# Machine-learning estimates for known or invented materials (not simulated directly)

tetragonal ZrSc4TiC6 (space group I4/m); ML-HSE; estimated band gap: 0.00 eV
(100)-oriented cubic Sc3PtO surface (space group Pm-3m); ML-r2SCAN+rVV10; surface energy: 1.52 J/m2
face-centered cubic rhodium metal, germanium dissolved at low concentration; ML-r²SCAN; heat of solution from its element: -0.80 eV
rhombohedral Rb4MgBr6 (space group R-3c); ML-r2SCAN+rVV10; mean electron mass: 0.37 m_e
a-AlTaO4/Ge heterojunction; ML-r2SCAN with hybrid band edges (remark: a learned potential made the glass; this method failed a lab check); electron barrier: 2.15 eV
cubic VN(100)/tetragonal Si3Ge(112) [diamond structure (110)] junction; ML-r2SCAN+rVV10 (remark: this method failed a lab check); work of separation: 1.43 J/m²
orthorhombic MgIn15Rh7Au (space group Cmmm); ML-r²SCAN; mean linear thermal expansion at 300 K: 12.1 ppm/K
SiC(110) (F-43m)/orthorhombic GeS(001) interface; ML-r2SCAN+rVV10 with HSE06 band edges; valence offset (film less substrate): -0.96 eV